The (31-1) surface of Ti3Rh7 (C2/m) was studied in ML-r2SCAN, where its specific surface energy equals 2.45 J m⁻².

A (111) slab of Sc₃CdO (Pm3̄m) was studied in ML-r2SCAN+rVV10, where its specific surface energy equals 1.69 J m⁻².